- SnCrSrC₄N₈ in P4₂/mnm, #136: ML-r2SCAN formation energy -0.21 eV/atom
- Rb2Tl2Te2S in C2/m: ML-r²SCAN+rVV10 formation energy -0.73 eV/atom